ML-r2SCAN gives a-B-Ca-O (cation ratio B:Ca = 58:42) (remark: a learned potential made the glass) a static dielectric constant of 8.4.
ML-r2SCAN predicts that amorphous copper-selenium (19 at.% Cu and 81 at.% Se) (remark: a learned potential made the glass) has a static dielectric constant of 11.6.
ML-r2SCAN gives amorphous Ga36Hf35Si29 oxide (remark: a learned potential made the glass) a static dielectric constant of 10.6.
ML-r2SCAN gives amorphous Hf85Nb15 oxide (remark: a learned potential made the glass) a static dielectric constant of 20.0.
ML-r2SCAN predicts that amorphous Zr66Al17Hf10Y7 oxide (remark: a learned potential made the glass) has a static dielectric constant of 20.8.
ML-r2SCAN gives a-In-La-Zr-O (cation ratio In:La:Zr = 60:37:3) (remark: a learned potential made the glass) a static dielectric constant of 19.7.
ML-r2SCAN gives a-La-Hf-Pb-O (cation ratio La:Hf:Pb = 43:32:25) (remark: a learned potential made the glass) a static dielectric constant of 22.8.
ML-r2SCAN gives a-Ta-Ga-In-O (cation ratio Ta:Ga:In = 56:36:8) (remark: a learned potential made the glass) a static dielectric constant of 14.5.
ML-r2SCAN predicts that a-Al₃₁.₃La₁₁.₁Sr₆.₁Y₂O₃.₅N₄₆.₁ (remark: a learned potential made the glass) has a static dielectric constant of 15.8.
ML-r2SCAN gives a-Zn-Ti-O (cation ratio Zn:Ti = 65:35) (remark: a learned potential made the glass) a static dielectric constant of 19.1.
ML-r2SCAN gives a-Ge-Ga-In-O (cation ratio Ge:Ga:In = 51:36:13) (remark: a learned potential made the glass) a static dielectric constant of 9.7.
ML-r2SCAN predicts that amorphous Ta45Si33Al16Nb6 oxide (remark: a learned potential made the glass) has a static dielectric constant of 9.6.